ML estimates.

compound  space group  functional  remark  result
β-(Lu₀.₂₅Ga₀.₇₅)₂O₃/β-(Al₀.₇₅In₀.₂₅)₂O₃ (substrate: β-AlGaO₃(001))  -  an ML model of a dielectric-dependent hybrid+SOC  this method failed a lab check  electron barrier from the first layer into the second 0.44 eV
monolayer SnSe in contact with RuO₂(110)  -  ML-r²SCAN+rVV10 with HSE06 band edges  this method failed a lab check  electron barrier 0.99 eV
CdGeBr₄  P1̄, no. 2  ML-r²SCAN+rVV10  -  hole mass 1.79 m_e
monolayer BiOBr on Pd(111)  -  ML-r²SCAN+rVV10 with HSE06 band edges  this method failed a lab check  electron barrier -0.18 eV
amorphous 61.1ZnO·20.1In₂O₃·18.8Al₂O₃  -  ML-r²SCAN+rVV10  a learned potential made the glass  Young's modulus 105 GPa
Ca₃Al₁₂VAu₂₀ intermetallic  F4̄3m, no. 216  ML-r2SCAN  -  energy of formation -0.49 eV/atom
indium tungsten oxide (In₂WO₆)  P4₂/mnm, no. 136  ML-HSE06  -  estimated band gap 3.15 eV
HgZnSe (Hg content 56.25%)/InAlAs (In content 37.5%) (substrate: InP(110))  -  ML-HSE06+SOC  this method failed a lab check  hole barrier from the first layer into the second -0.17 eV